Predictions of a model fitted to DFT for materials that may not exist (not simulated directly)

With ML-HSE, we obtain for KNaZr2O6 in Fm-3m, cubic a predicted band-gap energy of 0.32 eV.

Calculations on Au (001) in contact with MgTiO3 (10−14) with ML-r2SCAN+rVV10 (remark: this method failed a lab check) yield a work of interfacial separation per unit area of 0.72 J m-2.